# Values estimated by a neural network (not calculations)

crystal  functional  remark  total dielectric constant (electronic + ionic)
a-NbHfTaO$_{x}$ (Nb:Hf:Ta = 51:26:23)  ML-r2SCAN  a learned potential made the glass  19.7
a-B–S (47 at.% B and 53 at.% S)  ML-r2SCAN  a learned potential made the glass  7.10